Neural-network predictions for materials that may not exist (not simulated directly)

When ZnBr3 (Pmm2) is calculated with ML-r2SCANh, the high-frequency dielectric constant is 3.5.
We ran ML-r2SCAN+rVV10 on YInSeS (P-6m2, No. 187) (remark: without LO-TO splitting) and found that its maximum zone-center phonon frequency (no LO-TO splitting) is 269 cm-1.
We ran ML-r2SCAN meta-GGA on CaTa6Ti6Ge6C (P-3, No. 147) (remark: without LO-TO splitting) and found that its maximum zone-center phonon frequency (no LO-TO splitting) is 570 cm-1.
We ran ML-r2SCAN+rVV10 with HSE06 band edges on TaC(100)/single-layer MoSe2 (remark: this method failed a lab check) and found that its electron injection barrier is 0.3 eV.